Estimates for ideal, clean interfaces

With ML-estimated r2SCAN+rVV10, we obtain for Fm-3m Pt(100) on P4/nmm LaOF(101) (remark: this method failed a lab check: work of separation) a work of separation of 1.29 J/m².

Calculations on the Ti-ended CaTiO3(010) (orthorhombic perovskite structure)–Cu(001) interface with ML-estimated r2SCAN+rVV10 (remark: this method failed a lab check: a work of adhesion's change between two substrates) yield a work of separation of 1.18 J/m².

With ML-estimated r2SCAN+rVV10, we obtain for Pm-3m CoAl(110) on P6/mmm LaCu2(10-11) a work of separation of 2.84 J/m².

With ML-estimated r2SCAN+rVV10, we obtain for the Pt2Ge(10-10)/AlInN2(010) [wurtzite (10-10)] interface (remark: this method failed a lab check: work of separation) a work of separation of 2.43 J/m².

With ML-estimated r2SCAN+rVV10, we obtain for the GeO2(110) (rutile structure)–Sr(111) interface (remark: this method failed a lab check: a work of adhesion's change between two substrates) a work of separation of 2.36 J/m².

Calculations on the BPO4(100)/NaI(110) interface with ML-estimated r2SCAN+rVV10 yield a work of separation of 0.42 J/m².

Calculations on the Ba2Nb5O9(001)/Hf2Si(101) interface with ML-estimated r2SCAN+rVV10 yield a work of separation of 2.21 J/m².

With ML-estimated r2SCAN+rVV10, we obtain for the MnAl(001)/LaPd3(111) interface a work of separation of 2.78 J/m².

Calculations on Im-3m W(110) on Cmc21 ZrGeTe4(010) with ML-estimated r2SCAN+rVV10 (remark: this method failed a lab check: work of separation) yield a work of separation of 1.78 J/m².

With ML-estimated r2SCAN+rVV10, we obtain for Pm-3m YbHg(111) on Fm-3m Li2O(111) (remark: this method failed a lab check: work of separation) a work of separation of 0.59 J/m².

With ML-estimated r2SCAN+rVV10, we obtain for the Sr3As4(110)/LiI(100) interface a work of separation of 0.46 J/m².

With ML-estimated r2SCAN+rVV10, we obtain for the WC(10-11)/LaCu2(10-11) interface a work of separation of 3.07 J/m².

With ML-estimated r2SCAN+rVV10, we obtain for I4/mmm TiH2(112) on I4/mmm TiGa3(101) a work of separation of 2.21 J/m².

Calculations on the AlTi4N3(0001)/AcH2(111) interface with ML-estimated r2SCAN+rVV10 yield a work of separation of 2.13 J/m².

With ML-estimated r2SCAN+rVV10, we obtain for the Pt3Si(11-1)/NaCl(100) interface (remark: this method failed a lab check: work of separation) a work of separation of 0.5 J/m².

Calculations on the PtCoO2(0001)/ZnSnF6(01-12) interface with ML-estimated r2SCAN+rVV10 (remark: this method failed a lab check: work of separation) yield a work of separation of 1.65 J/m².